Machine-learning estimates, not calculations

1. zinc blende GaSb (space group F$\bar{4}$3m), Mn interstitial migration, q=+1: ML-predicted DFT-HSE06 migration barrier 0.39 eV